{"compound": "GaAs covered by a-In0.7Sc0.3O0.91N0.39", "method": "ML-r2SCAN with hybrid band edges", "remark": "a learned potential made the glass; this method failed a lab check", "electron injection barrier [eV]": -0.74}
{"compound": "Mg3(GaO3)(CO3)(OH)", "space_group": "C2", "method": "ML-HSE06", "estimated bandgap energy [eV]": 5.74}
{"compound": "orthorhombic BaAg6Ge2S8", "space_group": "Pbcm", "system": "lanthanum replacing barium, optimal growth conditions for forming the defect", "method": "ML-r2SCAN with HSE06 band edges", "remark": "further charges may be stable", "defect formation enthalpy with the Fermi energy at midgap [eV]": 0.64}
{"compound": "SrTiO3(100)/AlInAs2(100) [zincblende (110)] heterojunction, coincidence cell 3", "method": "ML-r2SCAN+rVV10 with HSE06 band edges", "VBM of SrTiO3 relative to AlInAs2 [eV]": -2.75}
{"compound": "amorphous SiO2/HfO2 with an oxide layer of 75% Dy and 25% Nd", "method": "ML-r2SCAN", "remark": "a learned potential made the glass; this method failed a lab check; the HfO2 is largely crystalline", "ΔVT [V]": -0.440}
{"compound": "(021) monoclinic AgSn2Sb3 surface", "space_group": "Cc", "method": "ML-r2SCAN", "surface energy [J m-2]": 0.46}
{"compound": "Te0.63Ge0.15In0.11Ga0.11 glass", "method": "ML-r2SCAN+rVV10", "remark": "a learned potential made the glass", "formation energy [eV atom⁻¹]": -0.14}
{"compound": "CoIn3 on AlGaAs2(001)", "method": "ML-r2SCAN with HSE06 band edges", "remark": "this method failed a lab check", "Schottky barrier to the conduction band [eV]": 0.98}
{"compound": "InGa7As8", "space_group": "F-43m", "system": "interstitial H", "method": "an ML model of the study of a defect (r2SCAN, against HSE06's band edges)", "remark": "further charges may be stable", "formation energy of the defect with the Fermi level at mid-gap, under growth conditions that favour it [eV]": 1.98}
{"compound": "amorphous Ga2Se98", "method": "ML-r2SCAN+rVV10", "remark": "a learned potential made the glass", "mass per unit volume [g/cm3]": 4.20}
{"compound": "monoclinic RbTiAs2O7", "space_group": "P21/c", "method": "ML-HSE06", "estimated bandgap energy [eV]": 3.29}
{"compound": "monoclinic Cu4In2O5", "space_group": "Pc", "method": "ML-r2SCANh", "estimated bandgap energy [eV]": 0.72}
{"compound": "ferroelectric orthorhombic HfO2(100) with a TiS2(0001) overlayer", "method": "ML-r2SCAN+rVV10", "remark": "this method failed a lab check", "interfacial work of separation [J m-2]": 0.41}
{"compound": "monoclinic Ca2Si2AsP3", "space_group": "C2", "system": "phosphorus self-interstitial", "method": "ML-r2SCAN+rVV10 with HSE06 band edges", "remark": "further charges may be stable", "ε(1+/0) − Ev [eV]": 0.77}
{"compound": "Hf0.5Si0.29Ti0.21Ox glass", "method": "ML-r2SCAN+rVV10", "remark": "a learned potential made the glass", "Young's modulus [GPa]": 111}
{"compound": "amorphous Sb51Y26Mg14La9 oxide", "method": "ML-HSE06", "remark": "a learned potential made the glass", "estimated electronic band gap taking tail states into account [eV]": 4.17}
{"compound": "Cs2VTe2Se", "space_group": "C2/m", "system": "at 300 K", "method": "ML-r2SCAN+rVV10", "isotopically pure lattice thermal conductivity [W/m·K]": 0.42}
{"compound": "monoclinic Y2NiMnO6 (YNMO)", "space_group": "P21/c", "system": "(102) surface", "method": "ML-r2SCAN", "surface energy [J m-2]": 1.62}
{"compound": "orthorhombic La2Ta2O5", "space_group": "Imm2", "method": "ML-r2SCAN", "ΔEf [eV atom⁻¹]": -3.06}
{"compound": "monoclinic C11H13BrP2O", "space_group": "P21", "method": "ML-r2SCAN+rVV10", "mh [mₑ]": 8.0}
{"compound": "orthorhombic Mg2GaAsN4", "space_group": "Pmn21", "system": "nitrogen self-interstitial", "method": "ML-r2SCAN with HSE06 band edges", "remark": "further charges may be stable", "ε(0/1-) − Ev [eV]": 2.53}
{"compound": "cubic YGa", "space_group": "Pm-3m", "method": "ML-r2SCAN", "plasma frequency ωp [eV]": 4.08}
{"compound": "(11-20) rhombohedral Mg3Ag2Zn7 surface", "space_group": "R-3m", "method": "ML-r2SCAN+rVV10", "surface energy [J m-2]": 1.17}
{"compound": "rhombohedral Ag3SbO3", "space_group": "R-3", "method": "ML-r2SCAN", "shear modulus G [GPa]": 16.3}